Estimates from a network trained on simulations for possibly hypothetical materials (not simulated directly)

orthorhombic Au1 Hf4 Re3 in Pmmm
functional: ML-r²SCAN
K_0: 203 GPa

triclinic C20H20MnP2O8 in P-1
functional: ML-r²SCAN+rVV10
K_0: 18.7 GPa

hexagonal Au3 Ca3 Sc5 Ti2 in P6/mmm
functional: ML-r²SCAN
K_0: 58 GPa

cubic Bi1 Ir1 Se6 Te1 W3 in P2_13
functional: ML-r²SCAN+rVV10
K_0: 82 GPa

monoclinic C6 Hf5 Ti1 in C2/m
functional: ML-r²SCAN
K_0: 248 GPa

rhombohedral Li3 Pr1 in R-3m
functional: ML-r²SCAN
K_0: 20.3 GPa

monoclinic Cs1 Ga3 S4 in P2/m
functional: ML-r²SCAN+rVV10
K_0: 27.1 GPa

monoclinic Pb4 Sb2 Zr3 in C2
functional: ML-r²SCAN
K_0: 80 GPa

Li2Bi4Ru2O11 in P-43m
functional: ML-r²SCAN
K_0: 73 GPa

hexagonal Cu1 Zn5 in P-62m
functional: ML-r²SCAN
K_0: 110 GPa

V5Pd4Pt in P4/mmm
functional: ML-r²SCAN
K_0: 175 GPa

monoclinic Li1 Ni2 O5 P1 in Cc
functional: ML-r²SCAN+U
K_0: 131 GPa

monoclinic Ca1 Te4 Y4 in P2_1/m
functional: ML-r²SCAN
K_0: 54 GPa

cubic Al2 Sc1 in Fd-3m
functional: ML-r²SCAN
K_0: 93 GPa

orthorhombic Cl5 Nb3 O2 in Pnnm
functional: ML-r²SCAN+D4
K_0: 38.0 GPa

cubic Au1 Ge4 La3 N1 Ti2 in I23
functional: ML-DFT-LDA
K_0: 104 GPa